Estimated by a model fitted to DFT

{"compound": "wurtzite ZnO", "system": "C_O-F_i complex", "method": "ML-HSE06", "binding energy of the pair in charge state +2 [eV]": 2.97}
{"compound": "germanium", "system": "C on Ge's site next to Zn on Ge's site", "method": "ML-estimated HSE06", "binding energy associated with C_Ge(0) + Zn_Ge(-2) → C_Ge–Zn_Ge(-2) [eV]": 0.4}
{"compound": "rock-salt MgO", "system": "single Li interstitial and the Mn_Mg substitutional defect on neighbouring sites", "method": "ML-predicted HSE06", "charge-conserving binding energy for Mn_Mg(-1) + Li_i(+1) → Mn_Mg–Li_i(0) [eV]": 0.89}
{"compound": "cuprite Cu2O", "system": "Cl on O's site next to Ti on Cu's site", "method": "ML-predicted HSE06", "binding energy (positive if they attract) (Fermi level at the conduction band's bottom) [eV]": 0.59}
{"compound": "β-Si3N4", "system": "one Ba atom in place of a host Si atom immediately neighbouring one Be atom in an interstitial position", "method": "surrogate HSE06", "energy released by the reaction Ba_Si(-2) + Be_i(+2) → Ba_Si–Be_i(0) [eV]": 3.99}
{"compound": "2H-MoS2", "space_group": "P63/mmc", "system": "one Ba atom in place of a host Mo atom in the first coordination shell of the Ni_i defect", "method": "ML-estimated HSE06", "binding energy (positive if they attract) (between neutral defects) [eV]": 1.22}
{"compound": "anatase TiO2", "system": "Re on Ti's site next to interstitial Cl", "method": "ML-HSE06", "binding energy (positive if they attract) (Re_Ti(+2) + Cl_i(0) → Re_Ti–Cl_i(+2)) [eV]": 0.1}
{"compound": "diamond cubic Si", "space_group": "Fd-3m", "system": "In-on-Si substitution as a nearest neighbour of interstitial N", "method": "ML-estimated HSE06", "energy lowering upon pairing, In_Si(-1) + N_i(0) → In_Si–N_i(-1) [eV]": 0.47}
{"compound": "Hf0.5Zr0.5O2 in hafnia's polar orthorhombic form, with Hf and Zr in alternate (001) planes", "system": "arsenic substituting for oxygen next to antimony on the hafnium site", "method": "estimated HSE06", "neutral-state association energy [eV]": 2.78}
{"compound": "wurtzite AlN", "space_group": "P63mc", "system": "Cl_i-Mn_i pair", "method": "ML-predicted HSE06", "binding energy (positive if they attract) (Cl_i(0) + Mn_i(0) → Cl_i–Mn_i(0)) [eV]": 1.34}
{"compound": "ZnTe", "space_group": "F-43m", "system": "Y on Zn's site next to interstitial H", "method": "ML-predicted HSE06", "neutral binding energy [eV]": 2.93}
{"compound": "4H-SiC", "space_group": "P63mc", "system": "nearest-neighbour pair of the Co interstitial and an extra Co atom between lattice sites", "method": "surrogate HSE06", "energy released by the reaction Co_i(0) + Co_i(0) → Co_i–Co_i(0) [eV]": 0.95}
{"compound": "zinc-blende GaAs", "system": "extra Cl atom between lattice sites next to substitutional Ga on the As site", "method": "estimated HSE06", "binding energy (positive if they attract) (Ga_As(0) + Cl_i(+1) → Ga_As–Cl_i(+1)) [eV]": 1.14}
{"compound": "α-Al2O3", "space_group": "R-3c", "system": "Li at a site normally held by Al and a single Mg atom replacing Al side by side", "method": "estimated HSE06", "binding energy of the pair in charge state -2 [eV]": -0.13}
{"compound": "beta-Ga2O3", "space_group": "C2/m", "system": "La on Ga's site next to Sc on Ga's site", "method": "ML-predicted HSE06", "binding energy (positive if they attract) (Fermi level at mid-gap) [eV]": 0.08}
{"compound": "zinc-blende ZnS", "system": "complex of an extra Ni atom between lattice sites and P substituting for Zn at nearest-neighbour separation", "method": "ML-HSE06", "binding energy with the Fermi level at the valence band's top [eV]": -0.85}